* Ag (001)/B-terminated ScB₂ (112̄1): ML-r2SCAN+rVV10 (remark: this method failed a lab check) work of separation 2.47 J m⁻²
* AlAs0.5P0.5/AlP on GaAs(001): ML-HSE06 with spin–orbit coupling (remark: this method failed a lab check) conduction band offset (second layer relative to the first layer) -0.21 eV
* Cd₅OS₄ (Cmc2₁, No. 36): ML-r2SCAN+rVV10 CBM effective mass 0.163 m0
* GdY₁₅O₂₄ (C2, No. 5), T/K = 300: ML-r2SCAN meta-GGA isotopically pure lattice thermal conductivity 11.3 W m-1 K-1
* body-centered cubic columbium, dilute-limit Cu incorporation: ML-r2SCAN meta-GGA solution energy relative to the elemental solute 0.46 eV
* β-Al1.25Ga0.75O3/β-Al0.5Ga1.5O3 on β-In0.25Ga1.75O3(−201): an ML model of a dielectric-dependent hybrid with spin–orbit coupling (remark: this method failed a lab check) valence band offset (first layer relative to the second layer) -0.24 eV
* ScMo₂ (P4/nmm, No. 129): ML-r2SCAN meta-GGA plasma frequency ωp 4.17 eV
* Zr3PdAl3Ge2 (P-62m): ML-r2SCAN meta-GGA K0 132 GPa
* NiAg₃P₄Se₄ (P1̄, No. 2): ML-HSE06 with spin–orbit coupling CBM effective mass 1.13 m0
* hexagonal perovskite Ba₃MgSb₂O₉, point defect Cl_O: ML-DD-RSH-CAM (remark: further charges may be stable) (+/0) donor level above the valence band 5.19 eV
* (100) NaAl₄Ag₃Re₄O₂₇ surface (Pmc2₁, No. 26): ML-r2SCAN meta-GGA surface energy 0.57 J m⁻²
* Pd6Ge2As (P4/mmm): ML-r2SCAN meta-GGA Drude plasma frequency calculated with r2SCAN 4.53 eV
* (100) Nb₄Si surface (P4/nbm, No. 125): ML-r2SCAN meta-GGA work function φ 3.87 eV
* melt-quenched amorphous Ta₂O₅-SiO₂-La₂O₃ (34.7 mol% SiO₂ and 16.5 mol% La₂O₃, balance Ta₂O₅): ML-r2SCAN meta-GGA (remark: a learned potential made the glass) εs 15.4
* Y₁₂FeCu₅Ag₂Ru (Pm, No. 6): ML-r2SCAN meta-GGA estimated electronic band gap 0.00 eV
* La₃Ru₂Sn (P4/mmm, No. 123): ML-r2SCAN meta-GGA formation energy per atom -0.38 eV per atom
* melt-quenched amorphous Al₂O₃-SiO₂-La₂O₃ (41.3 mol% SiO₂ and 7.9 mol% La₂O₃, balance Al₂O₃): ML-r2SCAN meta-GGA (remark: a learned potential made the glass) energy of formation (E_form) -3.15 eV per atom
* Al₂TcRuO₈ (P1, No. 1): ML-r2SCAN meta-GGA K0 238 GPa
* TlSbTe₄ (P2/c, No. 13): ML-r2SCAN meta-GGA estimated electronic band gap 0.00 eV
* Ru on 4H-SiC(000-1): ML-r2SCAN meta-GGA interfacial energy 1.31 J m⁻²
* GeFeTc2 (Fm-3m), (110) surface: ML-r2SCAN meta-GGA surface energy 2.11 J m⁻²
* melt-quenched amorphous SiO₂-Al₂O₃-P₂O₅ (23.7 mol% Al₂O₃ and 7.9 mol% P₂O₅, balance SiO₂): ML-r2SCAN meta-GGA (remark: a learned potential made the glass) εs 4.70
* Ge₆SiO₈ (P6₃mc, No. 186), T/K = 300: ML-r2SCAN meta-GGA isotopically pure lattice thermal conductivity 4.2 W m-1 K-1
* Li2BeV2SiN6 (P-1): ML-HSE06 hybrid DFT estimated electronic band gap 2.56 eV